Machine-learning estimates, not calculations

ML-predicted HSE run on monoclinic HfO2 (P21/c), Al on Hf's site next to interstitial Cu (remark: shallow levels aren't counted) finished: transition level ε(2+/+) measured down from the CBM = 4.88 eV